Surrogate-model predictions

| formula | space group | case | theory | pair binding energy for neutral pair from neutral constituents (energy released on pairing) [eV] |
|---|---|---|---|---|
| 4H-SiC | P63mc | Ag on Si's site next to vanadium (V, which isn't a vacancy) on Si's site | estimated HSE06 | 1.11 |